Output of a DFT surrogate for materials that may not exist.

Within an ML model of the study of a defect (r²SCAN, against HSE06's band edges), a tellurium-for-iodine substitution in CuI in F-43m (remark: further charges may be stable) is found to have a formation energy of the defect with the Fermi level at mid-gap, under growth conditions that favour it of 0.00 eV.
Within ML-r²SCAN with HSE06 band edges, magnesium in an interstitial position in BaCaO2 in Pnma (growth conditions giving the lowest defect formation energy) (remark: further charges may be stable) is found to have a defect formation enthalpy with the Fermi energy at midgap of 1.10 eV.
Within ML-r²SCAN with HSE06 band edges, a silver-for-magnesium substitution in MgO10Si3Y2 in P-1 (growth conditions giving the lowest defect formation energy) (remark: further charges may be stable) is found to have a defect formation enthalpy with the Fermi energy at midgap of 0.70 eV.
Hydrogen in an interstitial position in Be3MgPo4 in Pmn21 was studied in an ML model of the study of a defect (r²SCAN, against HSE06's band edges) (remark: further charges may be stable), where its formation energy of the defect with the Fermi level at mid-gap, under growth conditions that favour it equals 1.03 eV.
Fluorine in an interstitial position in BrHoSe in Pmmn was studied in an ML model of the study of a defect (r²SCAN+rVV10, against HSE06's band edges) (remark: further charges may be stable), where its formation energy of the defect with the Fermi level at mid-gap, under growth conditions that favour it equals 1.03 eV.
A phosphorus-for-sulfur substitution in AgBS2 in I-42d (growth conditions giving the lowest defect formation energy) was studied in ML-r²SCAN+rVV10 with HSE06 band edges (remark: further charges may be stable), where its defect formation enthalpy with the Fermi energy at midgap equals 1.07 eV.
Within ML-r²SCAN+rVV10 with HSE06 band edges, a zirconium-for-indium substitution in As2GaIn in P-4m2 (growth conditions giving the lowest defect formation energy) (remark: further charges may be stable) is found to have a defect formation enthalpy with the Fermi energy at midgap of 1.68 eV.
Hydrogen in an interstitial position in CdS3Sr2 in Pnma was studied in an ML model of the study of a defect (r²SCAN+rVV10, against HSE06's band edges) (remark: further charges may be stable), where its formation energy of the defect with the Fermi level at mid-gap, under growth conditions that favour it equals 1.49 eV.
Within ML-r²SCAN+rVV10 with HSE06 band edges, an oxygen-for-sulfur substitution in AgBiP2S6 in P-1 (growth conditions giving the lowest defect formation energy) (remark: further charges may be stable) is found to have a defect formation enthalpy with the Fermi energy at midgap of 0.49 eV.
An antimony-for-selenium substitution in PbSe2 in Pa-3 (growth conditions giving the lowest defect formation energy) was studied in ML-r²SCAN with HSE06 band edges (remark: further charges may be stable), where its defect formation enthalpy with the Fermi energy at midgap equals 0.30 eV.
Within ML-r²SCAN with HSE06 band edges, Pd on Zn's site in Zn2BeO3 in Imm2 (in the growth that favours it most) (remark: further charges may be stable) is found to have a defect formation enthalpy with the Fermi energy at midgap of 2.22 eV.
Within an ML model of the study of a defect (r²SCAN, against HSE06's band edges), a platinum-for-germanium substitution in Ge4SSe3 in Pmn21 (remark: further charges may be stable) is found to have a formation energy of the defect with the Fermi level at mid-gap, under growth conditions that favour it of 1.05 eV.